Machine-learning estimates, not calculations

Within ML-estimated HSE06 hybrid DFT, the sodium-silicon pair (Naᵢ–Siᵢ) in Si is found to have a binding energy (positive if they attract) (Na_i(+1) + Si_i(0) → Na_i–Si_i(+1)) of 0.56 eV.
Within ML-estimated HSE06 hybrid DFT, S on N's site next to interstitial Be in wurtzite GaN in P63mc is found to have a binding energy (positive if they attract) (Fermi level at the valence band's top) of -1.13 eV.
Within ML-predicted HSE06 hybrid DFT, the indium-niobium pair (In_Hf–Nb_Hf) in m-HfO₂ is found to have a binding energy (positive if they attract) (In_Hf(-1) + Nb_Hf(0) → In_Hf–Nb_Hf(-1)) of 0.07 eV.
The silicon-oxygen pair (Si_Al–Oᵢ) in AlN was studied in surrogate HSE06 hybrid DFT, where its binding energy (positive if they attract) (Fermi level at the valence band's top) equals -0.29 eV.
Within ML-predicted HSE06 hybrid DFT, the palladium-sulfur pair (Pd_C–S_C) in 4H-SiC is found to have a binding energy (positive if they attract) (Pd_C(0) + S_C(+2) → Pd_C–S_C(+2)) of 0.22 eV.
Within ML-predicted HSE06 hybrid DFT, the beryllium-hafnium pair (Be_Al–Hf_Al) in alpha-Al₂O₃ is found to have a binding energy (positive if they attract) (Be_Al(0) + Hf_Al(+1) → Be_Al–Hf_Al(+1)) of 0.4 eV.
Within ML-predicted HSE06 hybrid DFT, an oxygen divacancy (Vac_O–Vac_O) in MgO is found to have a binding energy (positive if they attract) (v_O(+2) + v_O(+2) → v_O–v_O(+4)) of -1.38 eV.
Within ML-HSE06 hybrid DFT, the gallium-indium pair (Ga_Zr–In_Zr) in monoclinic ZrO₂ is found to have a binding energy (positive if they attract) (Fermi level at mid-gap) of -0.02 eV.
The niobium-vacancy pair (Nb_Si–Vac_Si) in α-quartz SiO₂ in P3₂21, #154 was studied in estimated HSE06 hybrid DFT, where its binding energy (positive if they attract) (Nb_Si(+1) + v_Si(-2) → Nb_Si–v_Si(-1)) equals 4.74 eV.
The phosphorus-lithium pair (P_Si–Liᵢ) in zinc-blende SiGe in F4̄3m, #216 (atomically ordered alloy) was studied in surrogate HSE06 hybrid DFT, where its binding energy (positive if they attract) (between neutral defects) equals 0.15 eV.
Within estimated HSE06 hybrid DFT, the barium-calcium pair (Ba_Zr–Ca_Zr) in ZrHfO₄ in Pc, #7 (atomically ordered alloy) is found to have a binding energy (positive if they attract) (between neutral defects) of 1.07 eV.